Properties predicted by machine learning for real and hypothetical materials (not first-principles results)

| Formula | Space group | Functional | Modulus of rigidity (G) [GPa] |
|---|---|---|---|
| orthorhombic MgCoGa<sub>4</sub> | #51 | ML-DFT-r2SCAN | 51 |